Learned estimates of DFT results

* (111)-oriented AlGe2 surface in Fm-3m: ML-DFT (r2SCAN) work function Φ 4.6 eV
* Zn3TeSe2 in P3m1: ML-r²SCAN+rVV10, quasi-harmonic to first order mean linear thermal expansion coefficient at 300 K from r2SCAN 8 ppm/°C
* NbRh in contact with CdS(0001): ML-DFT (r2SCAN) γ_int 0.2 J/m^2
* VPd2 in contact with Si(110): ML-DFT (r2SCAN) γ_int -0.8 J/m^2
* Sr3Si/a-ZrO2: ML-DFT (r2SCAN) (remark: a learned potential made the glass; this method failed a lab check) effective gate work function φm,eff 3.5 eV
* La4Pt3Cu in Pm: ML-DFT (r2SCAN) formation energy from the elements -1.0 eV atom⁻¹
* AuSi/a-HfO2: ML-DFT (r2SCAN) (remark: a learned potential made the glass; this method failed a lab check) effective gate work function φm,eff 4.0 eV
* Al(001) coating on LaGaO3(120) (orthorhombic perovskite structure): ML-r²SCAN+rVV10 with HSE06 band edges Ec − EF at the interface 1.7 eV
* Sr8Bi5As in I-4: ML-DFT (r2SCAN) bulk modulus B0 32 GPa
* C2H6ONCl in P21/m: ML-r²SCAN+rVV10 (remark: without LO-TO splitting) highest-frequency Γ mode without LO–TO splitting 3519 cm^-1
* CuAl3Te5 in P1: ML-r²SCAN+rVV10 (remark: without LO-TO splitting) highest-frequency Γ mode without LO–TO splitting 347 cm^-1
* BaCaCdAs2 in Cmc21: ML-HSEsol predicted band gap 1.3 eV
* Ba2NiZn in R3m: ML-r²SCAN+rVV10 bulk modulus B0 18 GPa
* ruthenium diphosphide in P21/c: ML-DFT (r2SCAN) static relative permittivity 27
* amorphous Fe52Ta32Hf16 oxide: ML-r²SCAN with HSE06's shift (remark: a learned potential made the glass; this method failed a lab check) predicted Tauc gap energy ET 4.3 eV
* stack with a mixed oxide of barium (50%) and thulium (50%) between amorphous SiO2 and amorphous HfO2: ML-DFT (r2SCAN) (remark: a learned potential made the glass; this method failed a lab check; the HfO2 is largely crystalline) Vt shift -0.89 V